orthorhombic Ca₇SnN₆ (space group Pbcn)
functional: ML-r2SCAN meta-GGA
mean electron effective mass: 0.32 electron masses

rhombohedral TlBiTeS (space group R3m)
functional: ML-r2SCAN+rVV10
mean electron effective mass: 0.176 electron masses

orthorhombic Cs₄AuCl₃ (space group Cmmm)
functional: ML-r2SCAN+rVV10
mean electron effective mass: 0.79 electron masses

monoclinic Mn₆Sn₉H₂₀Br₂₀O₂₀ (space group C2/m)
functional: ML-r2SCAN+rVV10
mean electron effective mass: 0.66 electron masses

hexagonal FrRbTe₃ (space group P6₃mc)
functional: ML-r2SCAN+rVV10
mean electron effective mass: 0.38 electron masses

orthorhombic Fe₂SF₃ (space group Imma)
functional: ML-r2SCAN+U
mean electron effective mass: 6.4 electron masses

HgV2(P2O7)2 (space group P-1)
functional: ML-r2SCAN+U
mean electron effective mass: 7.6 electron masses

Mg2TiZrO6 (space group R3)
functional: ML-r2SCAN meta-GGA
mean electron effective mass: 6.8 electron masses

trigonal NdLuSiWO₈ (space group P3̄m1)
functional: ML-r2SCAN meta-GGA
mean electron effective mass: 1.92 electron masses

orthorhombic LaFeH₅ (space group Cmcm)
functional: ML-r2SCAN meta-GGA
mean electron effective mass: 1.35 electron masses

tetragonal ZnHIrOF₅ (space group P4̄2m)
functional: ML-r2SCAN meta-GGA
mean electron effective mass: 11.8 electron masses

BaBe2Ga2N4 (space group Cm)
functional: ML-r2SCAN meta-GGA
mean electron effective mass: 0.45 electron masses

cubic K₂YbAgF₆ (space group Fm3̄m)
functional: ML-r2SCAN meta-GGA
mean electron effective mass: 19.3 electron masses

C12H12N2S2 (space group P21)
functional: ML-r2SCAN+rVV10
mean electron effective mass: 4.3 electron masses

orthorhombic Rb₄PdP₂S₈ (space group Pbam)
functional: ML-r2SCAN+rVV10
mean electron effective mass: 2.9 electron masses

orthorhombic magnesium sulfate (MgSO₄) (space group Pmn2₁)
functional: ML-r2SCAN+U
mean electron effective mass: 0.50 electron masses

Sc4InAg11P6O28 (space group P-1)
functional: ML-r2SCAN meta-GGA
mean electron effective mass: 0.59 electron masses

rhombohedral As₂Te₂S (space group R3̄m)
functional: ML-r2SCAN+rVV10
mean electron effective mass: 0.139 electron masses

monoclinic Cs₂Na₃FeO₆ (space group C2/m)
functional: ML-r2SCAN meta-GGA
mean electron effective mass: 5.9 electron masses

tetragonal NaAcCr₂O₈ (space group I4̄m2)
functional: ML-r2SCAN meta-GGA
mean electron effective mass: 1.66 electron masses

NaSn2Cl5 (space group Pnnm)
functional: ML-r2SCAN+rVV10
mean electron effective mass: 0.84 electron masses

monoclinic SrB₂O₃(OH)₂ (space group P2₁)
functional: ML-r2SCAN meta-GGA
mean electron effective mass: 0.56 electron masses

orthorhombic RbCoRhF₆ (space group Imma)
functional: ML-r2SCAN+U
mean electron effective mass: 3.1 electron masses

triclinic Tl₆Sb₃H₁₄C₉Br₁₉ (space group P1̄)
functional: ML-r2SCAN meta-GGA
mean electron effective mass: 1.40 electron masses

tetragonal RbPtTaS₄ (space group I4/mcm)
functional: ML-r2SCAN+rVV10
mean electron effective mass: 0.97 electron masses

Ca3Fe3Mo2O12 (space group Ia-3d)
functional: ML-r2SCAN+U
mean electron effective mass: 3.4 electron masses

rhombohedral Rb₃La₃PuS₈ (space group R3̄m)
functional: ML-r2SCAN+rVV10
mean electron effective mass: 10.2 electron masses

cubic NaMgCoH₆ (space group F4̄3m)
functional: ML-r2SCAN meta-GGA
mean electron effective mass: 0.66 electron masses

monoclinic ZnGa₂Ni₄AgF₁₈ (space group P2₁)
functional: ML-r2SCAN+U
mean electron effective mass: 7.6 electron masses

monoclinic CaPbBr₄ (space group C2/m)
functional: ML-r2SCAN+rVV10
mean electron effective mass: 0.60 electron masses

Pb2US4Br (space group C2/m)
functional: ML-r2SCAN+rVV10
mean electron effective mass: 9.7 electron masses

monoclinic Co₅Mn₃O₁₆ (space group Cm)
functional: ML-r2SCAN+U
mean electron effective mass: 15.7 electron masses